Estimates only: a machine-learned model predicted what each named method would give, and no value below is a calculation or measurement. Some random noise has been added.

Q: What is the ML-estimated HSE06 complex binding energy for neutral defects (> 0 is attractive) for the (Fᵢ–Ga_Y) defect complex in cubic yttrium sesquioxide (Ia-3)? A: about 1.4 eV.
If ML-estimated HSE06 is used for the cobalt-chlorine pair (Co_{Al}–Clᵢ) in θ-Al₂O₃ (C2/m), the resulting Eb (neutral pair from neutral constituents, energy released on pairing) is 0.7 eV.
ML-estimated HSE06 complex binding energy (neutral pair from neutral constituents, energy cost of separating the pair) for a complex of substitutional Zr on the Ga site and substitutional Sb on the P site in 3C-gallium monophosphide: -0.1 eV.
Note on the H_{i}–Co_{Ga} center in zincblende gallium arsenide (F-43m, cubic): binding energy (positive if they attract) (between neutral defects) with ML-estimated HSE06 is 1.5 eV.
ML-estimated HSE06 puts the binding energy (positive if they attract) (between neutral defects) for P on C's site next to Se on C's site in C (Fd-3m) at about 0.4 eV.
Q: What is the ML-estimated HSE06 binding energy of the complex (neutral pair from neutral constituents, isolated defects minus complex) for the arsenic–bismuth complex (As_Mg–Bi_O) in MgO? A: 5.20 eV.
[ML-estimated HSE06] The binding energy (positive if they attract) (between neutral defects) for the As_O–Mo_Ti complex in anatase TiO2 is 0.95 eV.
Method: ML-estimated HSE06; property: pairing energy for neutral defects (energy cost of separating the pair); structure: a pair made of nitrogen at the phosphorus position and interstitial tantalum in indium monophosphide (InP); value: 1.2 eV.
If ML-estimated HSE06 is used for the Sc-H pair (Sc_{i}–H_{i}) in wurtzite BeO, the resulting E_b (isolated defects minus complex) for neutral defects is about 1.0 eV.
ML-estimated HSE06 binding energy for a complex of an added nickel atom on top of the layer and the zirconium adatom at nearest-neighbour separation in ML WS2 (remark: all defects neutral): about 2.6 eV.
